Surrogate-model predictions

- I41/amd WB(001) on Im-3m Li(100): ML-predicted r2SCAN+rVV10 ideal work of separation 2.2 J m-2